Please note that all values here are machine-learned estimates of the indicated method's results, not actual calculations or measurements. Some random noise has been added.

The estimated HSE06 number for the binding energy of the complex for neutral defects (positive if bound) of the Se_Si-Te_Si complex in Si is 1.7 eV.
Note that the estimated HSE06 capture energy (drop in energy on adding one neutral interstitial to the neutral cluster) for one Mo atom in an interstitial position added to a vacant site bordered by three C in substitutional positions in germanium is 4.6 eV.
Checked the estimated HSE06 binding energy of the complex (neutral defects, positive = bound) for the complex formed by manganese at an interstitial site and substitutional antimony (Mn_{i}–Sb_{Si}) in silicon-I and got about -0.27 eV.
Within the estimated HSE06 approximation, the pair binding energy (neutral defects, positive if bound) for copper incorporated on the silicon sublattice next to vanadium incorporated on the silicon sublattice in zincblende Si0.5Ge0.5 (ordered alloy phase) takes the value 0.96 eV.
If you need the binding energy of the complex (neutral defects, isolated defects minus complex) for an interstitial nickel atom paired with a substitutional lanthanum dopant in silicon, estimated HSE06 gives 1.6 eV.
The entry for a complex of one vacancy and two Ge and one Se on adjoining lattice sites in diamond cubic Si (Fd-3m) records the estimated HSE06 vacancy-dopant cluster binding energy (amount by which the neutral cluster lies below all its isolated neutral parts) as 3.9 eV.
If estimated HSE06 is used for La on Ge's site next to interstitial Co in zinc-blende SiGe (F-43m, an ordered alloy), the resulting Eb for neutral defects (> 0 is attractive) is 1.9 eV.
For Nb on Si's site next to interstitial Pd in zinc-blende SiGe (F-43m, an ordered alloy), the binding energy E_b (isolated defects minus complex) for neutral defects at the estimated HSE06 level of theory is 1.2 eV.
